| Formula | Theory | Remark | Static dielectric constant |
|---|---|---|---|
| glassy Te28.3Ba7.5O64.2 | ML-r2SCAN meta-GGA | a learned potential made the glass | 19.0 |
| glassy germanium-arsenic-tellurium (17 at.% Ge, 13 at.% As and 70 at.% Te) | ML-r2SCAN meta-GGA | a learned potential made the glass | 26.2 |
| amorphous Si95Co5 oxynitride with 36% N | ML-r2SCAN meta-GGA | a learned potential made the glass | 5.69 |
| amorphous Al67Zr30Si3 oxynitride with 40% N | ML-r2SCAN meta-GGA | a learned potential made the glass | 14.6 |
| glassy Al27.6Sc12.4O60 | ML-r2SCAN meta-GGA | a learned potential made the glass | 11.8 |
| glassy Ti19.6B9.8Si5.6O65 | ML-r2SCAN meta-GGA | a learned potential made the glass | 12.7 |
| amorphous Zn57Ni24Ge19 oxide | ML-r2SCAN meta-GGA | a learned potential made the glass | 11.8 |
| glassy hafnium-iron-nitrogen-hydrogen (65 at.% Hf, 11 at.% Fe, 12 at.% N and 12 at.% H, density 2.071 g/cm³) | ML-r2SCAN meta-GGA | a learned potential made the glass | 16.8 |
| glassy Sn16.9In12.3Zn9.2O61.5 | ML-r2SCAN meta-GGA | a learned potential made the glass | 15.3 |
| glassy Sn25Si8.3O66.7 | ML-r2SCAN meta-GGA | a learned potential made the glass | 11.7 |
| glassy Si19.7Sr15.2P3O62.1 | ML-r2SCAN meta-GGA | a learned potential made the glass | 7.9 |
| glassy B21.7Mg17.4Al4.3O56.5 | ML-r2SCAN meta-GGA | a learned potential made the glass | 6.64 |
| glassy In13.9Ge11.2W7.9O67 | ML-r2SCAN meta-GGA | a learned potential made the glass | 11.5 |
| glassy tantalum-silicon-boron-hydrogen (15 at.% Ta, 33 at.% Si, 19 at.% B and 33 at.% H, density 2.124 g/cm³) | ML-r2SCAN meta-GGA | a learned potential made the glass | 15.9 |
| amorphous Ti53Si36Ta11 oxide | ML-r2SCAN meta-GGA | a learned potential made the glass | 12.7 |
| glassy Si27Ca14.5O38.6N19.9 | ML-r2SCAN meta-GGA | a learned potential made the glass | 9.2 |
| glassy Sr40.4Na9.6K3.2O46.8 | ML-r2SCAN meta-GGA | a learned potential made the glass | 13.0 |
| glassy germanium-antimony-boron-sulfur (20 at.% Ge, 8 at.% Sb, 9 at.% B and 63 at.% S) | ML-r2SCAN meta-GGA | a learned potential made the glass | 8.1 |
| amorphous Zn49Zr30Hf12Si9 oxynitride with 46% N | ML-r2SCAN meta-GGA | a learned potential made the glass | 20.1 |
| glassy Nb13.9Al12.9Hf6.3O66.8 | ML-r2SCAN meta-GGA | a learned potential made the glass | 15.8 |
| glassy Al11.2La10.8Y10.1Hf6.6O61.3 | ML-r2SCAN meta-GGA | a learned potential made the glass | 18.1 |
| glassy nickel-arsenic-tellurium (11 at.% Ni, 10 at.% As and 79 at.% Te) | ML-r2SCAN meta-GGA | a learned potential made the glass | 32.6 |
| glassy gallium-germanium-selenium-sulfur (27 at.% Ga, 15 at.% Ge, 47 at.% Se and 11 at.% S) | ML-r2SCAN meta-GGA | a learned potential made the glass | 12.3 |
| amorphous Si70Sr30 oxynitride with 83% N | ML-r2SCAN meta-GGA | a learned potential made the glass | 10.7 |